Output of a DFT surrogate

ML-r²SCAN+rVV10 run on In8MoAs7S32 in I-4 finished: predicted bandgap = 0.8 eV
ML-r²SCAN+rVV10 run on Rb9H6I5O5 in P21/m finished: predicted bandgap = 4.1 eV
ML-r²SCAN+D3 run on amorphous Ge19Sn16Te26S39 (remark: a learned potential made the glass) finished: predicted electronic gap not counting tail states = 1.4 eV
ML-r²SCAN+rVV10 run on InSe(0001) [R3m]/CaSnO3(0001) [R-3] interface (remark: this method failed a lab check) finished: interface separation energy = 0.3 J/m²
ML-r²SCAN+rVV10 run on P-3m1 ZrS2(0001) on P4/nmm ZrS(001), fit 2 (remark: this method failed a lab check) finished: interface separation energy = 0.7 J/m²
ML-r²SCAN+rVV10 with HSE06 band edges run on SrS(100) [Fm-3m] with a BiNbO4(010) [Pnna] overlayer finished: barrier height for holes going from BiNbO4 to SrS = -1.3 eV
ML-DFT-r2SCAN run on K2Li2HfSe4 in P1, temperature: 300 finished: isotopically pure average lattice thermal conductivity at 300 K (r2SCAN, BTE) = 0.6 W/m·K
ML-DFT-r2SCAN run on (0 1 0)-oriented Ca2Rh3Ga5 surface in Ibam finished: adsorption energy E_ads of Cl at the r2SCAN level = -1.9 eV